Surrogate-model predictions

Y2C3(110) (I-43d)/Sr2NBr(10-14) (R-3m) interface by surrogate r²SCAN+rVV10 (remark: this method failed a lab check: work of separation) => work of separation 1.2 J/m²
Zr5Te4(100) (I4/m)/GaN(110) (F-43m) interface by surrogate r²SCAN+rVV10 (remark: this method failed a lab check: work of separation) => work of separation 0.7 J/m²
Pt2Si3(10-10) (P63/mmc)/NaErS2(10-14) (R-3m) interface by surrogate r²SCAN+rVV10 (remark: this method failed a lab check: work of separation) => work of separation 0.9 J/m²
SnSe(010) (Cmcm)/SrS2(001) (I4/mcm) interface by surrogate r²SCAN+rVV10 => work of separation 0.3 J/m²
LaPb3(100) (Pm-3m)/WSi2(001) (I4/mmm) interface by surrogate r²SCAN+rVV10 => work of separation 2.1 J/m²
P63/mmc Zr3Al3C5(0001) on F-43m BeS(111)A by surrogate r²SCAN+rVV10 (remark: this method failed a lab check: work of separation) => work of separation 2.4 J/m²
I4/mmm OsAl2(101) on Fm-3m NaCl(100) by surrogate r²SCAN+rVV10 => work of separation 0.4 J/m²
I4/mmm In(001) on I4/mmm TiAl3(101) by surrogate r²SCAN+rVV10 => work of separation 2.2 J/m²
Sb2Se3(100) (Pnma)/BaMoO4(001) (I41/a) interface by surrogate r²SCAN+rVV10 => work of separation 0.3 J/m²
Im-3m Na(100) on Fddd SrN6(001) by surrogate r²SCAN+rVV10 (remark: this method failed a lab check: work of separation) => work of separation 0.5 J/m²
RuP2(010) (Pnnm)/SeO2(100) (P42/mbc) interface by surrogate r²SCAN+rVV10 => work of separation 0.6 J/m²
CaO(100) (Fm-3m)/Ag2ZnSnS4(001) (I-42m) interface by surrogate r²SCAN+rVV10 => work of separation 0.7 J/m²
LaScO3(001) (Pnma)/Ba3Nb2O8(01-12) (R-3m) interface by surrogate r²SCAN+rVV10 => work of separation 1.4 J/m²
Ti(0001) (P63/mmc)/CuTe(001) (Pmmn) interface by surrogate r²SCAN+rVV10 => work of separation 2.1 J/m²
SrCO3(100) (Pnma)/BN(0001) (P63/mmc) interface by surrogate r²SCAN+rVV10 => work of separation 0.4 J/m²
P-3m1 Ta2C(10-10) on Fddd Ag2SO4(111) by surrogate r²SCAN+rVV10 (remark: this method failed a lab check: work of separation) => work of separation 3 J/m²
B13C2(0001) (R-3m)/SnO2(101) (P42/mnm) interface by surrogate r²SCAN+rVV10 (remark: this method failed a lab check: work of separation) => work of separation 4.5 J/m²
Sr3SiO(010) (Pnma)/AlF3(01-12) (R-3c) interface by surrogate r²SCAN+rVV10 => work of separation 1.4 J/m²
PtSn2(110) (Fm-3m)/Na2PtO2(010) (Immm) interface by surrogate r²SCAN+rVV10 (remark: this method failed a lab check: work of separation) => work of separation 1 J/m²
Y2BiO2(103) (I4/mmm)/RbDyO2(10-14) (R-3m) interface by surrogate r²SCAN+rVV10 (remark: this method failed a lab check: work of separation) => work of separation 0.9 J/m²
P-6m2 NbN(10-10) on Pm-3m YPt3(100) by surrogate r²SCAN+rVV10 => work of separation 2.8 J/m²
Pd3Sn(111) (Pm-3m)/Ti2InN(0001) (P63/mmc) interface by surrogate r²SCAN+rVV10 => work of separation 4.3 J/m²
W2B(001) (I4/mcm)/GaAs(100) (F-43m) interface by surrogate r²SCAN+rVV10 (remark: this method failed a lab check: work of separation) => work of separation 3.5 J/m²
PdTe2(0001) (P-3m1)/Au(111) (Fm-3m) interface by surrogate r²SCAN+rVV10 => work of separation 1.3 J/m²